formula  space group  method  estimated band-gap energy [eV]
Al2SiTe  R3m  ML-HSE06+D3  1.21